ZrAl2 in P63/mmc, neutral Al vacancy, Al-rich
functional: ML-DFT (r2SCAN)
formation energy: 2.31 eV

amorphous SiO2/HfO2 gate stack with 75% P–25% Sc oxide dipole layer
functional: ML-DFT (r2SCAN)
remark: a learned potential made the glass; this method failed a lab check; the HfO2 is largely crystalline
threshold shift: -0.395 V

InGaP2(001) covered by WN
functional: ML-r2SCAN with HSE06 band edges
remark: this method failed a lab check
electron barrier: 0.64 eV

Y-Mg-Zr-Ir compound YMgZr2Ir4 in R-3m
functional: ML-DFT (r2SCAN)
bulk modulus: 172 GPa